{"compound": "Al0.86Na0.14O0.652N0.472 glass", "method": "ML-r2SCAN with HSE06's shift", "remark": "a learned potential made the glass; this method failed a lab check", "estimated Tauc band gap [eV]": 4.14}
{"compound": "Pt2Sb3", "space_group": "R-3m", "system": "(0001) surface", "method": "ML-r2SCAN+rVV10", "E_vac − E_F [eV]": 4.59}
{"compound": "AlCd2AgSe4", "space_group": "I-42m", "system": "(102) surface", "method": "ML-r2SCAN+rVV10", "ionization energy [eV]": 5.90}
{"compound": "Ti2YBa3O9", "space_group": "P-3m1", "system": "(Y_Ba + Ba_Y) defect complex, charge: 0", "method": "ML-DFT (r2SCAN)", "formation energy of a pair of neighbouring anti-site defects [eV]": 2.13}
{"compound": "Ca2S2Se6", "space_group": "P21/c", "system": "(011) surface", "method": "ML-DFT (r2SCAN)", "ionization energy [eV]": 5.54}
{"compound": "Pb2Na2Ge2O7", "space_group": "P-3", "method": "ML-DFT (r2SCAN)", "electronic part of the relative permittivity (ε_el)": 3.65}
{"compound": "MgLi2SiTe4", "space_group": "C2/m", "method": "ML-r2SCAN+rVV10", "E_f [eV/atom]": -0.68}
{"compound": "Ca2NH", "space_group": "Pnma", "method": "ML-DFT (r2SCAN)", "K_0 [GPa]": 58}
{"compound": "Pr6Fe13Sb", "space_group": "I4/mcm", "method": "ML-DFT (r2SCAN)", "E_f [eV/atom]": -0.06}
{"compound": "Fe3Si contact on Si (001), with In segregated at the interface", "method": "ML-DFT (r2SCAN)", "interfacial energy γ [J/m2]": 2.11}
{"compound": "LaScO3–Ba0.5Pb0.5Sn0.25Ti0.75O3 heterointerface on YScO3(001)", "method": "an ML model of a dielectric-dependent hybrid + spin-orbit coupling", "remark": "this method failed a lab check", "ΔE_c (second layer relative to the first layer) [eV]": -2.86}
{"compound": "HgSnF6", "space_group": "R-3", "method": "ML-hybrid DFT (HSE06)", "estimated E_g [eV]": 4.29}
{"compound": "In0.375Ga0.625As0.8125Sb0.1875–In0.5Al0.25Ga0.25As heterointerface on GaAs(001)", "method": "ML-HSE06 + spin-orbit coupling", "remark": "this method failed a lab check", "ΔE_v (first layer relative to the second layer) [eV]": 0.42}
{"compound": "86.7HfO2·11.2TiO2·2Sc2O3 glass", "method": "ML-r2SCAN+rVV10", "remark": "a learned potential made the glass", "Young's modulus [GPa]": 148}
{"compound": "Co9Se6S2", "space_group": "Fm-3m", "system": "(110) surface", "method": "ML-DFT (r2SCAN)", "E_ads of NH3 (r2SCAN) [eV]": -1.11}
{"compound": "InAsP (P fraction 0.0625)–In0.625Al0.375As0.625P0.375 heterointerface on InAs(001)", "method": "ML-HSE06 + spin-orbit coupling", "remark": "this method failed a lab check", "ΔE_v (first layer relative to the second layer) [eV]": 0.12}